These calculated values have been blurred a little, so none is exact

HfO2 (space group Pca21), C on O's site next to Y on Hf's site by approximate HSE06 (remark: the host may rearrange around C_O–Y_Hf(+5); C_O–Y_Hf(+5) may not be converged; the host may rearrange around C_O(+6); C_O(+6) may not be converged) -> binding energy for C_O^6+ + Y_Hf^1- -> (C_O-Y_Hf)^5+ (isolated defects minus complex) 1.17 eV
corundum (Al2O3), complex of substitutional hafnium on the aluminum site and substitutional carbon on the oxygen site by approximate HSE06 -> binding energy for C_O^1+ + Hf_Al^1+ -> (C_O-Hf_Al)^2+ (isolated defects minus complex) 0.05 eV
wurtzite GaN (space group P63mc), Li on Ga's site next to Sc on Ga's site by approximate HSE06 -> binding energy for Fermi level in the middle of the gap (isolated defects minus complex) 0.06 eV
4H-SiC (space group P63mc, hexagonal), substitutional boron on the silicon site by approximate HSE06 -> trap level E_t − E_v (1-/0) -0.18 eV
w-AlN, complex of substitutional yttrium on the aluminum site and substitutional carbon on the nitrogen site by approximate HSE06 (remark: C_N–Y_Al(+4) may not be converged; C_N(+4) may not be converged) -> binding energy for C_N^4+ + Y_Al^0 -> (C_N-Y_Al)^4+ (isolated defects minus complex) 1.02 eV
beta-Ga2O3, complex of substitutional nitrogen on the oxygen site and substitutional fluorine on the oxygen site by approximate HSE06 -> binding energy for F_O^1+ + N_O^1- -> (F_O-N_O)^0 (isolated defects minus complex) 0.82 eV